Estimates, from a fitted model

# ML-estimated elastic constant C12 [GPa]; ML-estimated heat conductivity [W m⁻¹ K⁻¹]; ML-estimated volume per atom [Å³]; ML-estimated enthalpy of formation [eV atom⁻¹]; ML-estimated Debye temperature [K]
ReMg$_3$Sb$_6$O$_{20}$ is 142 12 11.43 -1.9 548
LaFeAl is 28.6 4.1 20.9 -0.29 248
Cu$_4$Ho$_8$Sr$_5$O$_{21}$ is 86 2.3 13.23 -3.1 408
Ca$_{1.004}$Mg$_{0.982}$Fe$_{0.0103}$Zn$_{0.0007}$Mn$_{0.003}$C$_2$O$_6$ is 77 5.6 10.60 -2.4 580
Sn$_2$CoF$_8$ is 17.4 1.2 14.80 -2.4 253
Mg$_3$Li$_{18}$NaBr$_{25}$ is 16.1 0.8 22.4 -1.8 233
Al$_{0.1}$SbIn$_{0.9}$ is 36.9 4.9 33.6 -0.16 210
CuMgC$_2$O$_6$ is 84 5.4 9.43 -1.8 576
Co$_2$LuB$_2$C is 156 24 10.46 -0.49 423
Nb3.83Ge0.17 (space group Pm-3n) is 137 17 17.90 -0.07 290